Crystal  Symmetry  Case  Functional  Result
(10-12) AlGe surface  P63/mmc  -  ML-RPBE  RPBE-calculated oxygen adsorption energy ΔE_O* -1.18 eV
NaNb9C6S6  P-31m  (0001) surface  ML-RPBE  *CO adsorption energy ΔE from RPBE -0.32 eV
(1 0 0) AsAlTe surface  P213  -  an ML model of the study of adsorption in HSE06 (starting from r2SCAN's structures)  HSE06 ΔE_ads(H) 0.09 eV
(10-17) La3Ni8Au surface  R3m  -  ML-RPBE  RPBE-calculated nitrogen adsorption energy ΔE_N* -0.86 eV